Learned estimates of DFT results for real and hypothetical materials:

Q: What does ML-r²SCAN give for Ag2BeSiO4 [Pc]?
A: The ε_inf is 3.91.

Task: estimate the ML-r²SCAN result for In2NiWO7 [P2/c].
Answer: high-frequency dielectric constant ε∞ (r2SCAN) 5.12

Task: estimate the ML-r2SCAN and r2SCAN+rVV10 result for Lu2CdTe4 [Fd-3m].
Answer: ε_inf 8.2

Q: What does ML-HSE give for NaUMo2AsO12 [P-1]?
A: The ε_inf is 3.64.

Q: What does ML-r²SCAN give for Zn2Ga3Sb3Te2 [Imm2]?
A: The high-frequency dielectric constant ε∞ (r2SCAN) is 12.1.

Q: What does ML-HSE give for Na3Mn2SbO6 [C2/m]?
A: The ε_inf is 3.29.

Task: estimate the ML-r2SCANh result for AcInSe3 [P21/c].
Answer: ε_inf 6.60

Task: estimate the ML-r2SCAN0 result for SrMg2Ta2Si5O18 [I4/m].
Answer: ε_inf 2.86

Q: What does ML-r2SCAN and r2SCAN+rVV10 give for CdMn3S4 [P-43m]?
A: The ε_inf is 5.25.

Task: estimate the ML-r²SCAN result for CaUMo4O16 [P2/c].
Answer: ε_inf 3.84

Q: What does ML-HSE give for Sr2LaAgTi4O12 [I4/mmm]?
A: The ε_inf is 5.32.

Task: estimate the ML-HSE result for Ac2AlP3 [Pnma].
Answer: ε_inf 10.2